film of trigonal CaZn2As2(0001) on tetragonal AgYTe2(100)
functional: ML-r2SCAN+rVV10 with HSE06 band edges
valence offset (film less substrate): 1.03 eV

film of spinel ZnRh2O4(100) on tetragonal LaCuOSe(100)
functional: ML-r2SCAN+rVV10 with HSE06 band edges
valence offset (film less substrate): -0.86 eV

film of rhombohedral Ga2O3(0001) on cubic CeO2(111)
functional: ML-r2SCAN+rVV10 with HSE06 band edges
valence offset (film less substrate): 0.14 eV

P31c Ge3N4(10-10) on Pnma Na2S5(011)
functional: ML-r2SCAN+rVV10 with HSE06 band edges
valence offset (film less substrate): -0.60 eV

P4mm PbTiO3(100) on Pm-3m CsCl(100)
functional: ML-r2SCAN+rVV10 with HSE06 band edges
valence offset (film less substrate): 1.70 eV

film of cubic SnTe(110) on cubic PbSe(111)
functional: ML-r2SCAN+rVV10 with HSE06 band edges
valence offset (film less substrate): 0.28 eV

P63/mmc GaSe(0001) on P63/mmc GaS(0001)
functional: ML-r2SCAN+rVV10 with HSE06 band edges
valence offset (film less substrate): 0.65 eV

film of trigonal La2O3(0001) on ilmenite-type CaSnO3(0001)
functional: ML-r2SCAN+rVV10 with HSE06 band edges
valence offset (film less substrate): 0.96 eV